{"formula": "amorphous Al9Sb16Se51S24 (at.%)", "xc": "ML-r2SCAN meta-GGA", "remark": "a learned potential made the glass", "ε(0)": 14}